Formula  Symmetry  Functional  Longitudinal acoustic velocity [km s⁻¹]
Ba2MnIrIn6  R-3m  ML-DFT-r2SCAN  3.45
rhombohedral In₈Al₄Sc₃Y₉  R3m  ML-DFT-r2SCAN  4.76
Ca3Sr2Ru2  C2/m  ML-DFT-r2SCAN  3.50
hexagonal niobium subcarbide  P6₃/mmc  ML-DFT-r2SCAN  6.93
orthorhombic Cu₇In₈Cd₁₂S  Imm2  ML-DFT-r2SCAN  3.58
monoclinic Zr₄AsSe₅  C2/m  ML-DFT-r2SCAN  4.47
Cd5(SbO4)3Br  P63/m  ML-DFT-r2SCAN  4.87
triclinic MoSc₂O₅  P1̄  ML-DFT-r2SCAN  8.01